Crystal	Space group	Case	Theory	Remark	Result
a-B–Te–S (66 at.% B, 21 at.% Te and 13 at.% S)	-	-	ML-r2SCAN with HSE06's shift	a learned potential made the glass; this method failed a lab check	estimated Tauc band gap 2.0 eV
a-Si-Lu-O-N (cation ratio Si:Lu = 68:32, N/(N+O) = 0.15)	-	-	ML-r2SCAN+rVV10	a learned potential made the glass	mass density (ρ) 4.7 g/cm^3
CuAl2(110) [I4/mcm]/TaN(100) [Fm-3m] stack	-	-	ML-r2SCAN+rVV10	this method failed a lab check	work of separation (WoS) 1.9 J/m²
a-SiAlMgOx (Si:Al:Mg = 44:33:23)	-	-	an ML model of a learned potential	-	mass density (ρ) 2.6 g/cm^3
P8Se24SnSr3	P3221, no. 154	neutral Se vacancy, Se-rich limit	ML-r2SCAN+rVV10	-	E_f 0.5 eV
Ca3Ge2Hf3S18Si4	Pm, no. 6	-	ML-r2SCAN+D4	-	shear modulus 18 GPa
CuGa2O4	Imma, no. 74	diffusion of interstitial Cu, ion charge: 2, path: the easiest	ML-HSE06 on a learned potential's paths	-	migration barrier Em 0.2 eV
Ge2Mn2Ni3Pt13	I4/mcm, no. 140	-	ML-r²SCAN	-	incompressibility 221 GPa
As	P3121	W on As's site	ML-HSE06	further charges may be stable	(1-/0) CTL above the VBM 0.9 eV
ordered CaSe0.2S0.8	C2/m, no. 12	-	ML-r²SCAN	-	shear modulus 42 GPa
CaO6Sc2Ti	R3, no. 146	Hf substitutional on Sc	ML-HSE06	further charges may be stable	(0/1+) CTL above the VBM 4.1 eV
BaCu2Te2	I4/mmm, no. 139	Re substitutional on Cu, growth conditions giving the lowest defect formation energy	ML-r2SCAN+rVV10 with HSE06 band edges	further charges may be stable	defect formation enthalpy with the Fermi energy at midgap 3.3 eV
Mg3Sb2(10-11) [P-3m1] with a PbTe(110) [Fm-3m] overlayer	-	-	ML-r2SCAN+rVV10 with HSE06 band edges	-	ΔEv (film relative to the substrate) -0.6 eV
ZrCu4In	F-43m	-	ML-r²SCAN	-	estimated E_gap 0.0 eV
CoMnO6Sm2	P-1, no. 2	-	ML-HSE06	4f levels left out	estimated E_gap 2.5 eV
Mn3BrC	Pm-3m	Br migration by the interstitial mechanism, path: the easiest	ML-r2SCAN on a learned potential's paths	-	migration barrier Em 0.6 eV
In0.5Al0.5As0.75Sb0.25/In0.5Al0.5As0.5Sb0.5 interface (substrate: InAs(110))	-	-	ML-HSE06 + SOC	this method failed a lab check	ΔEc (second layer relative to the first layer) 0.3 eV
Pt(111)–rock salt-type NbC(110) interface	-	-	ML-r2SCAN+rVV10	this method failed a lab check	interfacial cleavage energy 4.6 J/m²
WSi2(110)/1L GaSe contact	-	-	ML-r2SCAN+rVV10	-	work of separation without relaxation 0.6 J/m²
BiCaPd3	Imma, no. 74	-	ML-r²SCAN	-	incompressibility 87 GPa
Cd4GeS6	Cc	neutral S vacancy, S-rich	ML-r2SCAN+rVV10	-	E_f 1.8 eV
Ag4Ga3O32S8Sc	C2/m, no. 12	-	ML-r²SCAN	-	mh* 15 mₑ
AsRuV2	Ama2, no. 40	-	ML-r²SCAN	-	plasma energy ħω_p 2.9 eV
Sb(01-12)/1L PtSe2 contact	-	-	ML-r2SCAN+rVV10 with HSE06 band edges	this method failed a lab check	Ec − EF at the interface 0.6 eV